Approximate values from a learned model for materials that may not exist

[ML-r2SCAN] LaMn4N3 (P63/mmc, #194): plasma energy = 2.32 eV
[ML-r2SCAN] MnHf6Sb2 (P-62m, #189): plasma energy = 2.48 eV
[ML-r2SCAN] Ni4Cu2Zn5Ta4Ca3 (Ima2, #46): plasma energy = 2.41 eV
[ML-r2SCAN] AlIr3Sc4 (P63/m, #176): plasma energy = 2.31 eV